Surrogate-model predictions

α-Pa (110)/trigonal CaZn2As2 (0001) interface by ML-r²SCAN+rVV10 (remark: this method failed a lab check: work of separation) => ideal work of separation (W_sep) 2.3 J/m2